Estimated by a model fitted to DFT

ML-HSE06 run on zinc-blende InP [F-43m], As on P's site next to O on P's site finished: E_bind (positive if bound) for neutral defects = 0.11 eV
ML-HSE06 run on θ-Al2O3 [C2/m], Sc on Al's site next to Si on Al's site finished: E_bind (positive if bound) for (Sc_Al-Si_Al)^+ from Sc_Al^0 + Si_Al^+ = 0.08 eV
surrogate HSE06 run on β-silicon nitride [P6_3/m], pair made of substitutional Mg on the Si site and a Mn interstitial defect finished: E_bind (positive if bound) for (Mg_Si-Mn_i)^2+ from Mg_Si^0 + Mn_i^2+ = 2.74 eV
ML-predicted HSE06 run on diamond cubic silicon, pair made of a substitutional Zn atom and a Fe interstitial defect finished: E_bind (positive if bound) for (Zn_Si-Fe_i)^+ from Zn_Si^0 + Fe_i^+ = 1.14 eV